Learned estimates of DFT results for materials that may not exist.

Li3Ir2Pt4 [P-3m1] | ML-r2SCAN | cohesive energy: 5.01 eV per atom
tetragonal Y₄C₂Te [I4/mcm] | ML-r2SCAN | cohesive energy: 5.62 eV per atom
tetragonal Sr₂Na₃B₃ [I4/mmm] | ML-r2SCAN | cohesive energy: 3.18 eV per atom
rhombohedral NaSr₂CuS₃ [R3m] | ML-r2SCAN | cohesive energy: 4.20 eV per atom
orthorhombic CaInP [Cmcm] | ML-r2SCAN | cohesive energy: 3.54 eV per atom
Ca2MgPt3Ge4 [P-4m2] | ML-r2SCAN | cohesive energy: 4.61 eV per atom
cubic AgSbP [P2₁3] | ML-r2SCAN+rVV10 | cohesive energy: 3.07 eV per atom
monoclinic Nb₅B₃ [Cm] | ML-r2SCAN | cohesive energy: 6.98 eV per atom
SrCu2W4 [P63/mmc] | ML-r2SCAN | cohesive energy: 5.70 eV per atom
monoclinic TlBiHfGeO₆ [Cm] | ML-r2SCAN | cohesive energy: 5.24 eV per atom
Sr2ZnTaO5F [Pc] | ML-r2SCAN+rVV10 | cohesive energy: 6.02 eV per atom
MgV2O4(OH)4 [C2] | ML-r2SCAN+rVV10 | cohesive energy: 4.97 eV per atom
orthorhombic Nd₄Al₅In₂CuNi₄ [Immm] | ML-r2SCAN | cohesive energy: 4.35 eV per atom
monoclinic Tl₃La₂AcO₆ [C2/m] | ML-r2SCAN+rVV10 | cohesive energy: 5.56 eV per atom
cubic Ag₇AsSe₆ [P2₁3] | ML-r2SCAN | cohesive energy: 2.82 eV per atom
orthorhombic VNi₆Ru₂ [Fmm2] | ML-r2SCAN | cohesive energy: 5.06 eV per atom
orthorhombic NaCo₄As₄ [Cmmm] | ML-r2SCAN | cohesive energy: 3.69 eV per atom
tetragonal Ba₄SbAsO [I4mm] | ML-r2SCAN | cohesive energy: 4.14 eV per atom
monoclinic Sr₇Cd₂O₉ [P2/m] | ML-r2SCAN | cohesive energy: 4.81 eV per atom
IrBAs [Cmce] | ML-r2SCAN | cohesive energy: 5.53 eV per atom
orthorhombic Hg₂MgTe₂O [Imm2] | ML-r2SCAN+rVV10 | cohesive energy: 2.59 eV per atom
tetragonal UTl₂NiB₂ [I4₁/amd] | ML-r2SCAN | cohesive energy: 4.56 eV per atom
CaFeN2 [P-1] | ML-r2SCAN | cohesive energy: 4.65 eV per atom
monoclinic Sc₆Fe₁₃C₁₂O₉F₉ [P2₁] | ML-r2SCAN+rVV10 | cohesive energy: 6.03 eV per atom